Compound; Space group; Theory; Result
AlNi9PtSe; P312; ML-r²SCAN; real part of the dielectric function at 633 nm -9.6
Tm2Ge3N4; P-4m2; ML-r²SCAN; Fermi-level density of states 0.092 per eV per atom